Estimated by a model fitted to DFT

We ran ML-estimated HSE06 on a complex of a nitrogen interstitial and a Ni_i interstitial in m-HfO2 and found that its binding energy (positive if they attract) (N_i(+1) + Ni_i(+1) → N_i–Ni_i(+2)) is 0.4 eV.